Approximate values from a learned model for real and hypothetical materials (not simulated directly).

When CaMgGeO4 (No. 62) is calculated with ML-r²SCAN, the static k value is 7.7.
We ran ML-r2SCAN with HSE06 band edges on TaB2 on AlGaN2(10-10) (remark: this method failed a lab check) and found that its Ec − EF at the interface is 1.49 eV.
We ran ML-r²SCAN on a single Sb ↔ Te site swap in RuSbTe (No. 14) (charge: 0) and found that its E_f (close antisite pair) is 0.22 eV.
When the AgNbO3/LaScO3 heterojunction, strained to YLuO3 (001) is calculated with an ML model of a dielectric-dependent hybrid+SOC (remark: this method failed a lab check), the valence band step from LaScO3 to AgNbO3 is 0.85 eV.
When amorphous Zr15.6Hf11.4B7.6O65.4 is calculated with ML-r2SCAN+rVV10 (remark: a learned potential made the glass), the density (d) is 6.32 g cm⁻³.
When amorphous Fe67P15Ga18 is calculated with ML-r²SCAN (remark: a learned potential made the glass), the ΔEf is -0.07 eV per atom.
When CoNi4H (No. 166) is calculated with ML-r²SCAN, the intrinsic resistivity at 300 K is 6.1 uOhm cm.
When BaNb2(P2O7)2 (No. 15) is calculated with ML-r2SCAN+U (remark: without LO-TO splitting), the highest phonon wavenumber at q = 0 (without LO–TO splitting) is 1232 cm⁻¹.
When CaNb2O4 (010) (Pbcm) on top of SrMg2As2 (0001) (P-3m1) is calculated with ML-r2SCAN+rVV10 (remark: this method failed a lab check), the W_sep is 1.17 J m⁻².
We ran ML-r2SCAN+rVV10 on the (102) surface of AlSi4C4N (Pmn21) and found that its E_surf is 3.16 J m⁻².
When interstitial O in Mg3BeO4 (Pmmm) (in the growth that favours it most) is calculated with ML-r2SCAN with HSE06 band edges (remark: further charges may be stable), the energy of defect formation with the Fermi level at the gap centre is 3.21 eV.
We ran ML-r2SCAN, quasi-harmonic to first order on Nb3Ni (Pm-3n) and found that its αV/3 at 300 K (r2SCAN) is 7.0 ppm/°C.